These calculated values have been blurred a little, so none is exact

Within approximate HSE06 hybrid DFT, the point defect Mg_{Hf} in monoclinic hafnium oxide is found to have a transition level (-2/0) above E_v of 0.78 eV.
Within approximate HSE06 hybrid DFT, the Ga_{Al}-Y_{Al} complex in aluminum nitride is found to have a donor level (0/+1) above E_v of 0.22 eV.
Within approximate HSE06 hybrid DFT, the As_{Si}-N_{C} complex in 4H-silicon carbide in P63mc is found to have a donor level (0/+1) above E_v of 2.05 eV.
The Ca_{Y}-Ge_{Y} complex in cubic yttrium oxide was studied in approximate HSE06 hybrid DFT, where its donor level (0/+1) above E_v equals 1.15 eV.
O on N's site next to Si on N's site in beta-Si3N4 in P63/m was studied in approximate HSE06 hybrid DFT, where its double acceptor level (-2/-1) above E_v equals 4.29 eV.
The H_{i}-H_{i} complex in cubic scandium oxide was studied in approximate HSE06 hybrid DFT, where its transition level (-2/0) above E_v equals 3.91 eV.
Within approximate HSE06 hybrid DFT, the point defect Si_{Hf} in hafnium silicate in I41/amd is found to have an acceptor level (-1/0) above E_v of 5 eV.
The F_{O}-La_{Al} complex in sapphire (alumina) was studied in approximate HSE06 hybrid DFT, where its transition level (-1/+1) above E_v equals 7.12 eV.
The C_{O}-La_{Hf} complex in ordered Hf0.5Zr0.5O2 in Pc (atomically ordered alloy) was studied in approximate HSE06 hybrid DFT, where its transition level (-1/+1) above E_v equals 3.31 eV.
Within approximate HSE06 hybrid DFT, Ca on Zr's site next to a vacancy of O in monoclinic ZrO2 in P21/c is found to have an acceptor level (-1/0) above E_v of 4.51 eV.